Machine-learning estimates, not calculations

Within ML-HSE06, a complex of Fe at a Hf site and La substituting for Hf in Hf0.5Zr0.5O2 in hafnia's polar orthorhombic form, with Hf and Zr in alternate (001) planes is found to have a neutral-state association energy of 0.61 eV.

Within estimated HSE06, the first-neighbour pair formed by the Sb vacancy and the La_Ga substitutional defect in cubic GaSb is found to have a binding energy of the complex formed via La_Ga(0) + v_Sb(-1) → La_Ga–v_Sb(-1) of 1 eV.

The nearest-neighbour pair of P substituting for Hf and the C_O substitutional defect in monoclinic HfO2 (space group P21/c) was studied in surrogate HSE06, where its neutral-state association energy equals 3.72 eV.

The W-on-Zr substitution and an extra F atom between lattice sites side by side in monoclinic ZrO2 was studied in surrogate HSE06, where its fixed-charge binding energy for W_Zr(+2) + F_i(0) → W_Zr–F_i(+2) equals -0.01 eV.

Si occupying one N site in the first coordination shell of one Ga atom in place of a host Si atom in β-Si3N4 was studied in estimated HSE06, where its binding energy of the +1 complex equals 2.18 eV.

Within estimated HSE06, Y at a site normally held by Ge next to P at a site normally held by O in quartz-type GeO2 is found to have a complex binding energy for total charge +4 of 4.45 eV.

A Re_Cd substitution beside a Br_Te substitution in cubic CdTe was studied in estimated HSE06, where its fixed-charge binding energy for Br_Te(+1) + Re_Cd(+1) → Br_Te–Re_Cd(+2) equals -0.2 eV.

The 1NN complex of Mn at an interstitial site with one Ba atom in place of a host C atom in diamond was studied in surrogate HSE06, where its binding energy associated with Ba_C(0) + Mn_i(+2) → Ba_C–Mn_i(+2) equals 3.39 eV.

Within estimated HSE06, P on Si's site next to Se on N's site in sinoite (Si2N2O) is found to have a binding energy (positive if they attract) (Fermi level at mid-gap) of -0.46 eV.

Within ML-predicted hybrid DFT (HSE06), a defect pair of barium on a lattice site and a vanadium interstitial defect in diamond cubic elemental silicon is found to have an E_bind (positive if bound) for (Ba_Si-vanadiumᵢ) (q = 0) from Ba_Si (q = -1) + vanadiumᵢ (q = +1) of 1.71 eV.

The first-neighbour pair formed by substitutional Sc on the Si site and one Sr atom in place of a host C atom in 4H-SiC was studied in ML-predicted HSE06, where its binding energy for all-neutral constituents equals 2.3 eV.

The C_Zn-Ga_Zn pair in wurtzite ZnO (space group P63mc) was studied in ML-estimated HSE06, where its binding energy (positive if they attract) (Fermi level at the valence band's top) equals -0.65 eV.

The 1NN complex of the In-on-Ti substitution with one Nb atom in place of a host Sr atom in tetragonal SrTiO3 was studied in ML-estimated HSE06, where its complex binding energy with E_F at mid-gap equals 0.2 eV.

A single Mo vacancy immediately neighbouring Hf substituting for Mo in molybdenite (MoS2) (space group P63/mmc) was studied in ML-estimated HSE06, where its binding energy (positive if they attract) (between neutral defects) equals 1.09 eV.

A nearest-neighbor pair of an extra, interstitial O atom and Te substituting for O in alpha-quartz SiO2 (space group P3221) was studied in ML-HSE06, where its fixed-charge binding energy for Te_O(0) + O_i(0) → Te_O–O_i(0) equals 2.91 eV.

Within ML-estimated HSE06, the first-neighbour pair formed by the S_As substitutional defect and B substituting for Ga in zinc-blende GaAs (space group F-43m) is found to have a defect-pair binding energy for B_Ga(0) + S_As(+1) → B_Ga–S_As(+1) of -0.27 eV.

Within surrogate HSE06, substitutional Hf on the Al sublattice next to a Cu interstitial in alpha-Al2O3 (space group R-3c) is found to have a charge-conserving binding energy for Hf_Al(+1) + Cu_i(+1) → Hf_Al–Cu_i(+2) of -0.07 eV.

The nearest-neighbour pair of a single Ge atom replacing In and Cl on the P sublattice in ZB InP was studied in ML-estimated HSE06, where its binding energy at E_F = the conduction band's bottom equals 0.57 eV.

Within surrogate HSE06, interstitial O and one La atom in place of a host Ga atom side by side in crystalline InGaZnO4, with Ga and Zn ordered in rows is found to have a binding energy (attraction positive) for La_Ga(0) + O_i(+1) → La_Ga–O_i(+1) of 0.38 eV.

Substitutional C on the O site and F at a site normally held by O on neighbouring sites in hexagonal La2O3 was studied in ML-HSE06, where its binding energy of the complex formed via C_O(+6) + F_O(+1) → C_O–F_O(+7) equals -0.78 eV.

Within estimated HSE06, the B_In-Be_In complex in bixbyite In2O3 (space group Ia-3) is found to have an association energy for B_In(0) + Be_In(+1) → B_In–Be_In(+1) of 0.66 eV.

Ag occupying one Al site with substitutional Zn on the Al site as its nearest neighbour in wurtzite AlN (space group P63mc) was studied in ML-HSE06, where its fixed-charge binding energy for Ag_Al(-1) + Zn_Al(-1) → Ag_Al–Zn_Al(-2) equals -0.25 eV.

The nearest-neighbour pair of Ta on the Al sublattice and Hf at a site normally held by Al in rhombohedral LaAlO3 was studied in ML-HSE06, where its fixed-charge binding energy for Hf_Al(+1) + Ta_Al(0) + e⁻ → Hf_Al–Ta_Al(0) equals 0.38 eV.

A Fe interstitial beside an Al atom occupying an Y site in cubic Y2O3 was studied in ML-HSE06, where its complex binding energy for total charge -1 equals 0.69 eV.

Within estimated HSE06, a complex of substitutional In on the Sn sublattice and a Na_Sn substitution in tetragonal SnO is found to have an equilibrium binding energy at mid-gap of -0.25 eV.

Within ML-HSE06, a single W atom replacing Ga directly beside Ag substituting for Ga in wurtzite GaN is found to have a binding energy (positive if they attract) (Ag_Ga(-1) + W_Ga(+3) → Ag_Ga–W_Ga(+2)) of 1.66 eV.

Within surrogate HSE06, Nb substituting for Al next to a vacant As site in zinc-blende AlAs (space group F-43m) is found to have a reaction energy gain for Nb_Al(0) + v_As(+1) → Nb_Al–v_As(+1) of 1.19 eV.

Within ML-predicted HSE06, S occupying one Ge site paired with the Li_i defect at nearest-neighbour distance in germanium is found to have a Fermi-level-dependent binding energy at the valence band's top of -0.13 eV.

Within ML-predicted HSE06, Fe on Ga's site next to Si on O's site in β-Ga2O3 is found to have a binding energy at E_F = mid-gap of 0.67 eV.